Estimates, from a fitted model

# ML-estimated atomic volume [Å³]; ML-estimated total thermal conductivity [W/mK]; ML-estimated bulk modulus K [GPa]
Rb4Hf5O12 = 15.32 3.57 120
LaIn2Pd3 = 20.2 21.1 100
Zn11Y = 15.79 40.6 90
PdPH6BrO5 = 11.39 1.20 22
Ru0.96W0.04 = 13.68 68 330
NdTlPt = 22.8 9.1 100
NaMn0.9Fe0.1PO4 = 11.57 2.27 90
Rb2NaLaCl6 = 31.8 0.79 18
K2Cu4S3 = 19.33 0.92 44
CsRe3Br3Cl4 = 29.0 0.80 14
Ba4HBiS6 = 27.3 0.60 39
BaCsSb = 46.2 0.62 17
CaGdRuMnO6 = 11.69 2.44 160
Nd2Pd2O7 = 12.51 4.69 180
LaCd2Ga2 (I4/mmm) = 22.5 25.6 64
IrPH5Cr6O3 = 9.44 4.21 120
Cs3SmB2O6 = 18.49 1.07 49
NdZnTcHg2 = 20.7 10.7 90
LiBiHSO5 (P2_1/c) = 11.99 1.11 47
Eu4P2O = 25.4 1.59 58
ordered BrCs0.5Rb0.5 = 40.7 0.93 14
Ba0.85Sr1.15ZnWO6 = 12.91 2.26 140
C2Cl2O3 = 17.32 2.53 8
Ho5Si6Ru4 = 17.97 8.2 130